Crystal & Space group & System & Functional & Result \\
\hline
Mg3AlN3 & P63/m & (0001) surface & ML-r2SCAN meta-GGA & valence band maximum below the vacuum level 4.64 eV \\
monoclinic FeMgCa$_{5}$N$_{5}$ & C2/m, No. 12 & - & ML-r2SCAN meta-GGA & formation energy from the elements -0.90 eV per atom \\